These calculated values have been blurred a little, so none is exact

Within approximate HSE06 hybrid DFT, migration of the silver interstitial in ordered zinc blende Si0.5Ge0.5 (space group F-43m) (singly positive) is found to have a migration barrier in all three dimensions of 0.49 eV.